Output of a DFT surrogate for possibly hypothetical materials (not simulated directly)

With ML-DFT (r2SCAN), we obtain for intermetallic La₂Ta₆Ga₃Au₅ [Immm] a R(550 nm) of 53.0 %.

With ML-DFT (r2SCAN), we obtain for Mg2FePt [P4/mmm] a R(550 nm) of 65.8 %.

With ML-DFT (r2SCAN), we obtain for Hf₃Sc₅Ni₆B₁₆ (hafnium scandium nickel boride) [R3̄m] a R(550 nm) of 47.2 %.

With ML-DFT (r2SCAN), we obtain for BaSr5Sc6 [Cmmm] a R(550 nm) of 54.8 %.

Calculations on InPd2Al [Fm-3m] with ML-DFT (r2SCAN) yield a R(550 nm) of 36.9 %.

Calculations on K1 Po2 Zn2 [I4/mmm] with ML-DFT (r2SCAN) yield a R(550 nm) of 31.4 %.

With ML-DFT (r2SCAN), we obtain for intermetallic Ba₈Mg₂In [Imm2] a R(550 nm) of 51.4 %.

With ML-DFT (r2SCAN), we obtain for intermetallic YFe₁₁Al [P4/nmm] a R(550 nm) of 55.1 %.